formula, method, remark, unrelaxed interfacial separation energy per unit area [J m-2]
Ca₃Ru/a-ZrO₂, ML-r2SCAN, a learned potential made the glass, 3.11
AlRu on amorphous Al2O3, ML-r2SCAN, a learned potential made the glass, 1.95
Mg₃Al/a-Al₂O₃, ML-r2SCAN, a learned potential made the glass, 1.63
"crystalline WZrC₂/a-ZrO₂, interfacial oxygen 7 nm⁻²", ML-r2SCAN, a learned potential made the glass, 2.78
crystalline RuTa/a-HfO₂, ML-r2SCAN, a learned potential made the glass, 3.42
crystalline Hf₃TcN₄/a-Al₂O₃, ML-r2SCAN, a learned potential made the glass, 1.10
crystalline AgTi/a-Al₂O₃, ML-r2SCAN, a learned potential made the glass, 2.37
"crystalline WAlC₂/a-ZrO₂, interfacial oxygen 4.5 nm⁻²", ML-r2SCAN, a learned potential made the glass, 3.71
LaCo/a-ZrO₂, ML-r2SCAN, a learned potential made the glass, 3.13
Os3Hf on amorphous HfO2, ML-r2SCAN, a learned potential made the glass, 3.37
Sc₃Cu/a-ZrO₂, ML-r2SCAN, a learned potential made the glass, 4.75
RhSb/a-HfO₂, ML-r2SCAN, a learned potential made the glass, 0.20
Co₃Ca/a-Al₂O₃, ML-r2SCAN, a learned potential made the glass, 2.06
Lu₃Zr/a-ZrO₂, ML-r2SCAN, a learned potential made the glass, 4.82
PtHf/a-Al₂O₃, ML-r2SCAN, a learned potential made the glass, 2.97
Y3Ir on amorphous HfSiO4, ML-r2SCAN, a learned potential made the glass, 2.67
"crystalline Ni₃Al/a-HfO₂, interfacial oxygen 2 nm⁻²", ML-r2SCAN, a learned potential made the glass, 2.50
crystalline CuPt on amorphous HfSiO4, ML-r2SCAN, a learned potential made the glass, 0.72
crystalline Mg3Mo on amorphous HfO2, ML-r2SCAN, a learned potential made the glass, 2.35
crystalline Mo3NbC4 on amorphous ZrO2, ML-r2SCAN, a learned potential made the glass, 1.45
"CoV/a-Al₂O₃, interfacial oxygen 4.5 nm⁻²", ML-r2SCAN, a learned potential made the glass, 2.28
AgSr on amorphous SiO2, ML-r2SCAN, a learned potential made the glass, 2.14
Ru₃Si/a-SiO₂, ML-r2SCAN, a learned potential made the glass, 0.65
"crystalline Hf/a-HfSiO₄, interfacial oxygen 2 nm⁻²", ML-r2SCAN, a learned potential made the glass, 2.69
Hf₃Ga/a-HfO₂, ML-r2SCAN, a learned potential made the glass, 3.44
largely disordered La/a-Al₂O₃, ML-r2SCAN, a learned potential made the glass, 3.67
largely disordered LuZr/a-Al₂O₃, ML-r2SCAN, a learned potential made the glass, 4.60
Ta₃Tl/a-SiO₂, ML-r2SCAN, a learned potential made the glass, 0.65
Pt₃Ga/a-Al₂O₃, ML-r2SCAN, a learned potential made the glass, 1.17
"largely disordered Sr/a-Al₂O₃, interfacial oxygen 2 nm⁻²", ML-r2SCAN, a learned potential made the glass, 2.82
AuTi/a-HfSiO₄, ML-r2SCAN, a learned potential made the glass, 1.68
crystalline Al3Mo on amorphous ZrO2, ML-r2SCAN, a learned potential made the glass, 2.09